Estimated by a model fitted to DFT

formula & symmetry & case & theory & remark & result \\
\hline
monoclinic hafnium dioxide & - & complex formed by a tungsten-on-hafnium substitution and a niobium-on-hafnium substitution & estimated HSE06 & - & complex binding energy ($\mathrm{Nb_{Hf}}$′ + $\mathrm{W_{Hf}}^{×}$ → ($\mathrm{Nb_{Hf}}$-$\mathrm{W_{Hf}}$)′, energy released on pairing) 0.08 eV \\
wurtzite gallium(III) nitride & P6$_3$mc & complex formed by a nitrogen self-interstitial and a gallium vacancy & estimated HSE06 & - & complex binding energy (n-type limit, E$_F$ = E$_c$, energy released on pairing) 1.62 eV \\
bixbyite scandium(III) oxide & - & complex formed by a manganese-on-scandium substitution and a carbon-on-scandium substitution & ML-estimated HSE06 & - & complex binding energy ($\mathrm{C_{Sc}}^{•}$ + $\mathrm{Mn_{Sc}}$′ → ($\mathrm{C_{Sc}}$-$\mathrm{Mn_{Sc}}$)$^{×}$, energy released on pairing) 0.85 eV \\
rock salt magnesia & - & complex formed by interstitial nitrogen and interstitial beryllium & surrogate HSE06 & - & complex binding energy ($\mathrm{Be_{i}}^{••}$ + $\mathrm{N_{i}}^{×}$ → ($\mathrm{Be_{i}}$-$\mathrm{N_{i}}$)$^{••}$, energy released on pairing) 0.63 eV \\
2H-aluminium nitride & - & complex formed by a bromine-on-nitrogen substitution and an arsenic-on-nitrogen substitution & ML-predicted HSE06 & - & complex binding energy ($\mathrm{As_{N}}^{•}$ + $\mathrm{Br_{N}}^{••}$ → ($\mathrm{As_{N}}$-$\mathrm{Br_{N}}$)$^{•••}$, energy released on pairing) -0.59 eV \\
hexagonal boron nitride & - & complex formed by an antimony-on-boron substitution and a gallium-on-boron substitution & surrogate HSE06 & - & complex binding energy ($\mathrm{Ga_{B}}^{×}$ + $\mathrm{Sb_{B}}^{••}$ → ($\mathrm{Ga_{B}}$-$\mathrm{Sb_{B}}$)$^{••}$, energy released on pairing) 0.08 eV \\
alpha-aluminium oxide & R$\bar{3}$c & complex formed by an oxygen self-interstitial and a carbon-on-oxygen substitution & ML-HSE06 & - & complex binding energy ($\mathrm{C_{O}}^{••••••}$ + $\mathrm{O_{i}}^{×}$ → ($\mathrm{C_{O}}$-$\mathrm{O_{i}}$)$^{••••••}$, energy released on pairing) 2.26 eV \\
zinc blende gallium(III) phosphide & F$\bar{4}$3m & complex formed by a silicon-on-gallium substitution and a chlorine-on-phosphorus substitution & ML-predicted HSE06 & shallow levels aren't counted & (+2/+1) thermodynamic transition level above the valence band edge 0.9 eV \\
InGaZnO4 & P2/m & Ag on In's site next to Ge on Ga's site, an ordered alloy & ML-predicted HSE06 & - & complex binding energy ($\mathrm{Ag_{In}}$′′ + $\mathrm{Ge_{Ga}}^{•}$ → ($\mathrm{Ag_{In}}$-$\mathrm{Ge_{Ga}}$)′, energy released on pairing) 0.66 eV \\
β-gallia & C2/m & complex formed by an oxygen self-interstitial and interstitial beryllium & estimated HSE06 & - & complex binding energy ($\mathrm{Be_{i}}^{••}$ + $\mathrm{O_{i}}^{×}$ → ($\mathrm{Be_{i}}$-$\mathrm{O_{i}}$)$^{••}$, energy released on pairing) 0.36 eV \\
zinc-blende InP & F-43m & Mn on In's site next to O on P's site & ML-predicted HSE06 & - & complex binding energy (neutral defects, energy released on pairing) 1.44 eV \\
2H-tungsten(IV) selenide & P6$_3$/mmc & complex formed by interstitial chromium and a selenium vacancy & ML-estimated HSE06 & - & complex binding energy ($\mathrm{V_{Se}}^{×}$ + $\mathrm{Cr_{i}}^{••}$ → ($\mathrm{V_{Se}}$-$\mathrm{Cr_{i}}$)$^{••}$, energy released on pairing) 0.9 eV \\
diamond-cubic Ge & Fd-3m & Te on Ge's site next to interstitial C & estimated HSE06 & - & complex binding energy (neutral defects, energy released on pairing) 1.29 eV \\
quartz-type germanium oxide & - & complex formed by interstitial manganese and a carbon-on-germanium substitution & ML-predicted HSE06 & shallow levels aren't counted & (+1/0) thermodynamic transition level above the valence band edge 4.41 eV \\
rock salt titanium monocarbide & Fm$\bar{3}$m & migration of the $\mathrm{Pd_{C}}$–$\mathrm{V_{C}}$ pair & ML-estimated r2SCAN & - & migration barrier 4.41 eV \\
cuprite dicopper oxide & - & complex formed by interstitial fluorine and a nitrogen-on-oxygen substitution & ML-predicted HSE06 & - & complex binding energy ($\mathrm{N_{O}}$′ + $\mathrm{F_{i}}$′ → ($\mathrm{N_{O}}$-$\mathrm{F_{i}}$)′′, energy released on pairing) -0.58 eV \\
zinc blende cadmium(II) telluride & F$\bar{4}$3m & migration of the hafnium interstitial, +3 charge state & ML-estimated r2SCAN & - & migration barrier 1.31 eV \\
diamond cubic elemental silicon & Fd$\bar{3}$m & complex formed by interstitial chromium and substitutional zirconium & ML-estimated HSE06 & - & complex binding energy (neutral defects, energy released on pairing) 0.32 eV \\
zircon (ZrSiO$_4$) & - & complex formed by a lutetium-on-silicon substitution and a germanium-on-silicon substitution & estimated HSE06 & - & complex binding energy ($\mathrm{Ge_{Si}}$′ + $\mathrm{Lu_{Si}}$′ → ($\mathrm{Ge_{Si}}$-$\mathrm{Lu_{Si}}$)′′, energy released on pairing) -0.18 eV \\
4H-carborundum & P6$_3$mc & migration of the $\mathrm{Ti_{Si}}$–$\mathrm{V_{Si}}$ pair, +2 charge state & surrogate r2SCAN & - & migration barrier 5.64 eV \\
monoclinic ZrO2 & P21/c & Zn on Zr's site next to interstitial O & ML-estimated HSE06 & - & complex binding energy ($\mathrm{Zn_{Zr}}^{×}$ + $\mathrm{O_{i}}^{×}$ → ($\mathrm{Zn_{Zr}}$-$\mathrm{O_{i}}$)$^{×}$, energy released on pairing) 1.49 eV \\
sinoite (disilicon dinitride oxide) & - & complex formed by an antimony-on-silicon substitution and a phosphorus-on-nitrogen substitution & surrogate HSE06 & - & complex binding energy ($\mathrm{P_{N}}$′′ + $\mathrm{Sb_{Si}}$′ → ($\mathrm{P_{N}}$-$\mathrm{Sb_{Si}}$)′′′, energy released on pairing) 0.91 eV \\
rhombohedral yttrium oxide fluoride & R$\bar{3}$m & migration of the $\mathrm{C_{Y}}$–$\mathrm{V_{Y}}$ pair, -2 charge state & ML-predicted HSE06 & - & migration barrier 2.9 eV \\
C & Fd-3m & O on C's site next to interstitial Be & surrogate HSE06 & - & complex binding energy ($\mathrm{O_{C}}^{×}$ + $\mathrm{Be_{i}}^{•}$ → ($\mathrm{O_{C}}$-$\mathrm{Be_{i}}$)$^{•}$, energy released on pairing) 2.42 eV \\